two-layer NbTe2 by ML-r²SCAN+rVV10 (remark: this method failed a lab check) => interfacial work of separation 0.45 J/m²